Estimates, from a fitted model

Columns: ML-estimated forbidden gap [eV]; ML-estimated bulk modulus K [GPa]; ML-estimated Debye characteristic temperature [kelvin]; ML-estimated melting point [kelvins]; ML-estimated total thermal conductivity [W/mK]
Cs3Bi0.92B1.08F9 | 5.2 19.8 168 780 0.53
Rb0.23Cs0.77F | 9.6 26.1 183 949 0.67
FeSb2Se0.32S3.68 | 0.8 36.9 240 918 1.29
Ca2La2Se2O3 | 3.3 73 292 1936 2.65
RbFe0.86Ga0.14O3 | 1.5 33.5 257 938 1.57
HgAsSe | 0.9 29.7 148 698 0.92
AgGa0.81In0.19Se2 | 1.7 51 193 1107 0.67
ZnAg2GeS4 | 2.5 62 254 1175 0.74
lithium hydroselenide (LiHSe) | 3.9 14.9 219 609 3.58
AgAl0.51In0.49Se2 | 1.9 50.1 188 1182 0.60
Yb0.5Lu0.5Bi2ClO4 | 2.2 77 269 1400 1.97
BrI0.2F0.8 | 2.4 9.6 128 296 0.69
Sr6Eu2BaAs4O20 | 3.2 90 369 1833 2.55
Ba1.34Ca0.66C2O6 | 6.3 55 354 1322 1.40
Zn0.95Ba2Tl0.95Rb0.05O4.007 | 2.4 88 261 1516 1.16
NaCdCO3F | 5.3 66 344 1170 2.05
RbYbH3Br3O11 | 3.4 25.4 244 646 1.28
CaTa1.6Nb0.4O6 | 3.9 141 442 2044 2.20
LaCuSe4 (#125) | 1.1 54 239 1206 1.25
Cs0.96K0.04Cd4In5Se12 | 1.7 26.8 164 1136 0.97
CdICl | 4.2 20.1 142 773 0.87
SrZnSbF | 1.0 52 230 1321 1.63
Ge0.27Sn0.73O2 | 3.9 217 577 1841 35.8
RbYSe2S0.12O5.88 (#62) | 5.0 33.1 261 1084 1.42